Crystal & Symmetry & Case & Functional & Remark & Result \\
\hline
Ba2K2F7 & C2/m & - & ML-DFT-r2SCAN & - & m$_h$ 11 m_0 \\
Ir$_2$P/SiGe(110) interface & - & - & ML-r²SCAN with HSE06 band edges & this method failed a lab check & n-type barrier height 0.7 eV \\
glassy zinc magnesium calcium oxynitride (Mg/(Zn+Mg+Ca) = 0.3, Ca/(Zn+Mg+Ca) = 0.05, N/(N+O) = 0.47) & - & - & ML-r²SCAN with HSE06's shift & a learned potential made the glass; this method failed a lab check & predicted Tauc optical gap 2.1 eV \\
In0.75Al0.1875Ga0.0625As/Zn0.5625Cd0.25Mg0.1875Te on InAs(001) & - & - & ML-HSE06 + spin-orbit coupling & this method failed a lab check & valence band discontinuity ΔE$_v$ (positive if higher in the first layer) 0.1 eV \\
Ho5S7 & C2/m & (111) surface & ML-DFT-r2SCAN & - & surface energy γ 0.7 J/m² \\
glassy Si$_{0.45}$Ca$_{0.21}$Al$_{0.19}$B$_{0.15}$O$_{1.62}$ & - & - & ML-r²SCAN+rVV10 & a learned potential made the glass & density 2.5 g/cm3 \\
In$_{0.5}$Al$_{0.5}$P/Si interface on GaAs(001) & - & - & ML-HSE06 + spin-orbit coupling & this method failed a lab check & conduction band discontinuity ΔE$_c$ (positive if higher in the second layer) -0.6 eV \\
Ge/Si$_{0.71875}$Ge$_{0.28125}$ interface on Si(001) & - & - & ML-HSE06 + spin-orbit coupling & this method failed a lab check & valence band discontinuity ΔE$_v$ (positive if higher in the first layer) 0.8 eV \\
Bi$_2$PbSe$_4$ & R$\bar{3}$m, rhombohedral & (01$\bar{1}$2) facet & ML-RPBE & - & hydrogen adsorption energy calculated with the RPBE functional 0.7 eV \\
Pt$_2$KTe$_3$ & R$\bar{3}$m, rhombohedral & - & ML-DFT-HSE06 & - & high-frequency dielectric constant ε$_∞$ 11 \\
Mn2Zn7Au3 & Fmmm & neutral Mn vacancy, Mn-rich & ML-DFT-r2SCAN & - & defect formation enthalpy ΔH$_f$ 0.6 eV \\
fcc Ag(110)/cubic Ni$_2$Ge(110) Schottky contact & - & - & ML-r²SCAN+rVV10 with HSE06 band edges & this method failed a lab check & n-type barrier height 0.9 eV \\
glassy Hf$_{0.51}$La$_{0.38}$Ti$_{0.11}$O$_{1.81}$ & - & - & ML-r²SCAN+rVV10 & a learned potential made the glass & formation energy -3.7 eV atom⁻¹ \\
glassy Si$_{0.12}$As$_{0.13}$Te$_{0.75}$ & - & - & ML-r²SCAN with HSE06's shift & a learned potential made the glass; this method failed a lab check & predicted Tauc optical gap 0.7 eV \\
Co$_3$YPr$_2$N$_6$ & Pbcm, orthorhombic & - & ML-DFT-r2SCAN & 4f levels left out & predicted energy band gap 0.0 eV \\
Ti7NbP8 & Ccc2 & (100) surface & ML-DFT-r2SCAN & - & r2SCAN-calculated chlorine adsorption energy ΔE_Cl -2.0 eV \\
Sc2Mo3O12 & P63/m & (12-30) surface & ML-DFT-r2SCAN & - & ionization potential 8.2 eV \\
ZrHf$_2$N$_6$O$_{21}$ & P3$_2$21, trigonal & - & ML-DFT-HSE06 & - & predicted energy band gap 5.1 eV \\
amorphous Zn79Si12In9 oxide & - & - & ML-r²SCAN+rVV10 & a learned potential made the glass & Young's modulus E 90 GPa \\
Co$_2$Sr$_2$P & C2/c, monoclinic & - & ML-DFT-r2SCAN & - & heat of formation -0.4 eV atom⁻¹ \\
FeNaK$_2$O$_3$ & Cmme, orthorhombic & - & ML-DFT-r2SCAN & without LO-TO splitting & ω$_{max}$(Γ) 687 cm-1 \\
Ga$_2$C & C2, monoclinic & (11$\bar{1}$) facet & ML-DFT-r2SCAN & - & surface energy γ 1.0 J/m² \\
Zr$_3$HfO$_8$ & P1, triclinic & Ga$_\text{Zr}$, at the chemical potential limit most favorable to the defect & ML-r²SCAN with HSE06 band edges & further charges may be stable & defect formation energy with E$_F$ halfway between the VBM and CBM 0.7 eV \\
AlAs$_{0.875}$Sb$_{0.125}$/In$_{0.4375}$Ga$_{0.5625}$P interface on GaAs(001) & - & - & ML-HSE06 + spin-orbit coupling & this method failed a lab check & valence band discontinuity ΔE$_v$ (positive if higher in the first layer) 0.2 eV \\